Machine-learning estimates, not calculations

An interstitial Na atom directly beside a vacancy left by a missing O atom in baddeleyite-type HfO2 was studied in ML-estimated HSE06 (remark: shallow levels aren't counted), where its ε(+3/+1) − E_V equals 3.44 eV.